Estimates, from a fitted model

For each compound: ML-estimated refractive index; ML-estimated temperature of fusion [K]; ML-estimated energy of formation [eV atom⁻¹]; ML-estimated average volume per atom [Å³]; ML-estimated nanoindentation hardness [HV]
GeCdN₂: 2.42 1604 -0.13 13.06 1055
MnI: 2.43 1034 -0.51 29.2 107
SrGe₂PbO₆: 1.93 1368 -2.1 14.42 590
LiHo(SiO₃)₂: 1.69 1710 -3.3 11.70 817
Al0.4Ga0.6As: 3.21 1480 -0.51 22.6 631
CaAl₃Si₂HO₉: 1.64 1629 -3.2 10.93 1100
trirubidium phosphate: 1.55 1258 -2.5 18.55 180
Pb₂TaCrO₆: 2.57 1916 -2.2 12.77 680
Rb₂Cu₂S₃O₁₂: 1.62 934 -1.6 14.02 382
Ca2.51Mg0.987Fe0.01Mn0.002C2O4.491: 1.74 1468 -2.4 13.01 541